Surrogate-model predictions

With ML-estimated HSE06, we obtain for the complex formed by indium at the carbon position and sulfur at the carbon position in 4H-SiC (space group P63mc) (remark: shallow levels aren't counted) a transition level above valence band (0/-1) of 3.01 eV. Calculations on the complex formed by selenium at the oxygen position and the copper interstitial in monoclinic HfO2 with surrogate HSE06 (remark: shallow levels aren't counted) yield a transition level above valence band (+6/+4) of 0.73 eV.